ML estimates for possibly hypothetical materials.

When non-crystalline Ga0.05Ge0.49Te0.46 is calculated with an ML model of a learned potential, the density is 5.31 g/cm3.

When non-crystalline AlSiOxNy (Al:Si = 52:48, O:N = 61:39) is calculated with an ML model of a learned potential, the density is 2.83 g/cm3.

We ran an ML model of a learned potential on non-crystalline La0.43Si0.28Al0.21Mg0.08O1.6 and found that its density is 4.49 g/cm3.

When non-crystalline Ta0.39Al0.34Mg0.27O1.755 is calculated with an ML model of a learned potential, the density is 5.38 g/cm3.

When amorphous Si63Ti28Y9 oxynitride with 18% N is calculated with an ML model of a learned potential, the density is 3.06 g/cm3.

We ran an ML model of a learned potential on amorphous La53Si33Y14 oxide and found that its density is 5.07 g/cm3.

We ran an ML model of a learned potential on amorphous Si33As13S41Sb13 and found that its density is 2.73 g/cm3.

When non-crystalline Si0.14As0.21Te0.65 is calculated with an ML model of a learned potential, the density is 4.98 g/cm3.